Within ML-r2SCAN+rVV10 and r2SCAN, LiHoS<sub>2</sub> [R-3m] is found to have a strongest infrared line's intensity of 1418 km/mol.
Within ML-r2SCAN+U+rVV10 and HSE06, magnesium fluoride [P-3m1] is found to have a strongest infrared line's intensity of 441 km/mol.
AlFeBF6 [P312] was studied in ML-r2SCAN+U and HSE06, where its strongest infrared line's intensity equals 1401 km/mol.
Within ML-r²SCAN, Ca<sub>4</sub>Zn<sub>3</sub>F<sub>14</sub> [P-62m] is found to have a strongest infrared line's intensity of 1124 km/mol.
rubidium selenide [Fm-3m] was studied in ML-r2SCAN+rVV10 and r2SCAN, where its strongest infrared line's intensity equals 194 km/mol.
Within ML-r2SCAN+rVV10 and r2SCAN, Cs<sub>2</sub>TeCl<sub>4</sub> [P4/mmm] is found to have a strongest infrared line's intensity of 503 km/mol.
Within ML-r2SCAN and HSE06, Sr2MnTeO6 [I4/m] is found to have a strongest infrared line's intensity of 1838 km/mol.
Within ML-r2SCAN+rVV10 and HSE06, manganese(VI) oxide [C2/m] is found to have a strongest infrared line's intensity of 1613 km/mol.
Within ML-r²SCAN, DyCuOSe [P4/nmm] is found to have a strongest infrared line's intensity of 1258 km/mol.
SrTe<sub>4</sub>PbS<sub>8</sub> [I-42d] was studied in ML-r2SCAN+rVV10 and r2SCAN, where its strongest infrared line's intensity equals 1945 km/mol.
Within ML-r²SCAN, InAlWO6 [P-31c] is found to have a strongest infrared line's intensity of 2932 km/mol.
Be<sub>2</sub>Zn<sub>3</sub>Co<sub>10</sub>O<sub>20</sub> [Fd-3m] was studied in ML-r²SCAN, where its strongest infrared line's intensity equals 7519 km/mol.
Within ML-r2SCAN+rVV10 and r2SCAN, GeOF<sub>2</sub> [Pnna] is found to have a strongest infrared line's intensity of 271 km/mol.
CaBeGeS<sub>4</sub> [P2<sub>1</sub>/c] was studied in ML-r²SCAN, where its strongest infrared line's intensity equals 460 km/mol.
Within ML-r²SCAN, CuCa<sub>2</sub>AlP<sub>4</sub> [I-4] is found to have a strongest infrared line's intensity of 1121 km/mol.
CaMg2MoO6 [R3] was studied in ML-PBEsol+U, where its strongest infrared line's intensity equals 2146 km/mol.